Machine-learning estimates, not calculations

We ran ML-r²SCAN+rVV10 on Ag(001) on HfSi2(111) (C49 structure) (remark: this method has passed no lab check, and failed one on pairs that react) and found that its work of interfacial separation per unit area is 1.98 J/m². We ran ML-r²SCAN+rVV10 on a film of SrAg5(0001) on zirconium tritelluride (001) and found that its interface separation energy is 1.14 J/m². We ran ML-r²SCAN+rVV10 on a film of TmTl(110) on gold(111) and found that its interface separation energy is 2.61 J/m². When a film of HoTl(111) on iron monostannide (0001) is calculated with ML-r²SCAN+rVV10, the interface separation energy is 2.89 J/m². When a film of pentamolybdenum trisilicide (110) on iridium triarsenide (110) is calculated with ML-r²SCAN+rVV10 (remark: this method failed a lab check: work of separation), the interface separation energy is 3.12 J/m². We ran ML-r²SCAN+rVV10 on a film of magnesium germanium phosphide (110) on praseodymium oxychloride (001) and found that its interface separation energy is 0.39 J/m². When Tl(0001) on HfC(001) (rock salt structure) is calculated with ML-r²SCAN+rVV10 (remark: this method has passed no lab check, and failed one on pairs that react), the work of interfacial separation per unit area is 1.16 J/m². When a film of YZn(110) on Ag3Sn(100) is calculated with ML-r²SCAN+rVV10, the interface separation energy is 2.12 J/m². When a film of tantalum carbide (100) on Pd3Sn(100) is calculated with ML-r²SCAN+rVV10, the interface separation energy is 2.91 J/m². When a film of LaCuO3(01-12) on CaGeN2(100) is calculated with ML-r²SCAN+rVV10 (remark: this method failed a lab check: work of separation), the interface separation energy is 2.89 J/m². We ran ML-r²SCAN+rVV10 on a film of erbium arsenide (100) on tungsten disilicide (001) and found that its interface separation energy is 1.73 J/m². When Pnnm Zr2Se(100) on I4/mmm La2O2Te(101) is calculated with ML-r²SCAN+rVV10 (remark: this method failed a lab check: work of separation), the interface separation energy is 0.71 J/m². We ran ML-r²SCAN+rVV10 on I4/m Nb5Se4(110) on Fm-3m Ca(111) and found that its interface separation energy is 1.43 J/m². We ran ML-r²SCAN+rVV10 on I4/mcm CoSn2(101) on P4/nmm ZrS(001) and found that its interface separation energy is 0.56 J/m². When a film of titanium monoselenide (10-10) on chrome carbide (001) is calculated with ML-r²SCAN+rVV10, the interface separation energy is 2.66 J/m². When beryllium(0001) on top of molybdenum monocarbide (10−10) is calculated with ML-r²SCAN+rVV10 (remark: this method has passed no lab check, and failed one on pairs that react), the work of interfacial separation per unit area is 4.48 J/m².